Estimates for ideal, clean interfaces

When NbGa₃(112) on LiCl(100) is calculated with surrogate r2SCAN+rVV10 (remark: this method failed a lab check: work of separation), the W_sep is 0.62 J m⁻².

We ran surrogate r2SCAN+rVV10 on K(110) on TaC(001) (rock salt type) (remark: this method has passed no lab check, and failed one on pairs that react) and found that its W_sep is 0.78 J m⁻².

We ran surrogate r2SCAN+rVV10 on Pm-3n Mo3Si(111) on I4/mmm In(101) and found that its W_sep is 2.84 J m⁻².

We ran surrogate r2SCAN+rVV10 on Ru(0001) on KCl(100) (remark: this method failed a lab check: work of separation) and found that its W_sep is 0.46 J m⁻².